{"formula": "mullite-type Bi2Al4O9", "case": "Ni_Bi center", "xc": "an ML model of the study of a defect (r2SCAN, against HSE06's band edges)", "remark": "further charges may be stable", "defect formation energy for a midgap Fermi level, minimized over the allowed atomic chemical potentials [eV]": 1.6}
{"formula": "Sr6LaB2WN9", "sg": "P-1", "xc": "ML-r2SCAN meta-GGA", "CBM effective mass [m_e]": 0.8}
{"formula": "β-In0.25Ga1.75O3/β-Al1.25In0.25Ga0.5O3 on β-Al0.25Ga1.75O3(−201)", "xc": "an ML model of a dielectric-dependent hybrid + SOC", "remark": "this method failed a lab check", "valence band step from β-Al1.25In0.25Ga0.5O3 to β-In0.25Ga1.75O3 [eV]": 0.3}
{"formula": "amorphous (Si0.74Zr0.2Hf0.06)O2", "xc": "ML-r2SCAN+rVV10", "remark": "a learned potential made the glass", "E [GPa]": 69}
{"formula": "P-1 HfZrO4(001) [baddeleyite (001)] on I-42d CuBS2(101)", "xc": "ML-r2SCAN+rVV10", "remark": "this method failed a lab check", "ideal work of separation [J/m2]": 1.0}
{"formula": "Mg2Cd2TeS3", "sg": "C2", "case": "(101) surface", "xc": "ML-r2SCAN meta-GGA", "ionization energy [eV]": 6.2}
{"formula": "Pnma Sb2Se3(100)/Fd-3m Si(100) heterojunction, fit 2", "xc": "ML-r2SCAN+rVV10 with HSE06 band edges", "valence band step from Si to Sb2Se3 [eV]": -0.3}
{"formula": "CaZrO3–SrHfO3 heterointerface, strained to CaHfO3 (001)", "xc": "an ML model of a dielectric-dependent hybrid + SOC", "remark": "this method failed a lab check", "conduction band step from CaZrO3 to SrHfO3 [eV]": 0.2}
{"formula": "bilayer NiSbAs2S6", "xc": "ML-r2SCAN+rVV10", "remark": "this method failed a lab check", "W_sep [J/m2]": 0.31}
{"formula": "Ag3NbSe2S2", "sg": "Cmm2", "case": "Mn_Nb center", "xc": "ML-HSE06 hybrid DFT", "remark": "further charges may be stable", "(0/-1) level relative to the valence band maximum [eV]": 0.6}
{"formula": "amorphous aluminum niobium silicon oxide (Al0.53Nb0.29Si0.18O1.88)", "xc": "ML-r2SCAN meta-GGA", "remark": "a learned potential made the glass", "static relative permittivity ε_r": 10}
{"formula": "silicon pyrophosphate", "sg": "P63/m", "case": "N_O center, at the chemical potential limit most favorable to the defect", "xc": "ML-r2SCAN with HSE06 band edges", "remark": "further charges may be stable", "defect formation enthalpy with the Fermi energy at midgap [eV]": 1.0}